Machine-learning estimates for real and hypothetical materials (not simulated directly).

Calculations on AgAl9P4Se8 (P-1) with ML-r²SCAN+rVV10 yield a Tr(κ<sub>L</sub>)/3 of the isotopically pure material at 300 K (BTE, r2SCAN functional) of 2.5 W/m-K. With an ML model of a dielectric-dependent hybrid+SOC, we obtain for the interface of K<sub>0.5</sub>Na<sub>0.5</sub>SbO<sub>3</sub> with NaSbO<sub>3</sub>, coherently strained to (001)-oriented Ba<sub>0.5</sub>Ca<sub>0.5</sub>Hf<sub>0.5</sub>Ti<sub>0.5</sub>O<sub>3</sub> (remark: this method failed a lab check) a conduction band offset of NaSbO<sub>3</sub> with respect to K<sub>0.5</sub>Na<sub>0.5</sub>SbO<sub>3</sub> of 0.6 eV. Calculations on Sr<sub>3</sub>MnGe<sub>2</sub>O<sub>8</sub> (P-3m1) with ML-hybrid DFT (HSE06) yield an ε<sub>inf</sub> of 3.3. Calculations on 1L phosphorene in contact with IrTe<sub>2</sub> with ML-r²SCAN+rVV10 yield an unrelaxed work of separation W<sub>sep</sub> of 0.3 J m⁻². With ML-DFT (r2SCAN), we obtain for AgLaSe<sub>2</sub> (R-3m) an ε<sub>inf</sub> of 7.6. Calculations on Sc<sub>2</sub>Cu<sub>9</sub>GeIr<sub>9</sub> (Pm) with ML-r²SCAN, quasi-harmonic to first order yield a direction-averaged linear expansion coefficient α<sub>L</sub>(300 K) computed with the r2SCAN functional of 10 ppm/°C. With ML-r²SCAN with HSE06's shift, we obtain for As-B glass (19 at.% B, balance As) (remark: a learned potential made the glass; this method failed a lab check) a predicted band gap energy by the Tauc method of 1.2 eV. With ML-DFT (r2SCAN), we obtain for KVO<sub>2</sub>(SO<sub>4</sub>)·3H<sub>2</sub>O (P2<sub>1</sub>) a shear modulus of 17 GPa. With ML-r²SCAN+rVV10, we obtain for orthorhombic LaScO<sub>3</sub> (001)/cubic ThO<sub>2</sub> (111) (remark: this method failed a lab check) a work per unit area to separate the interface into two free surfaces of 1.8 J m⁻². Calculations on the hexagonal VB<sub>2</sub> (10-11)/trigonal BaMg<sub>2</sub>P<sub>2</sub> (0001) contact with ML-r²SCAN+rVV10 with HSE06 band edges (remark: this method failed a lab check) yield a Schottky barrier to the conduction band of 0.3 eV. Calculations on the a-Al<sub>2</sub>O<sub>3</sub>–PtV interface with ML-DFT (r2SCAN) (remark: a learned potential made the glass) yield an unrelaxed work of separation of 2.1 J m⁻². Calculations on an YMg<sub>5</sub>Ge(001) slab (I4/mmm) with ML-DFT (r2SCAN) yield a workfunction of 3.5 eV.